Estimates from a network trained on simulations (not calculations)

Ga3Al6Mg8Ca16Ge6 (Cmmm) by ML-r2SCAN → volume 25.3 Å³/atom
Sn4Au3Li (P63mc) by ML-r2SCAN → imaginary dielectric function ε2 (interband only) at 1 eV 59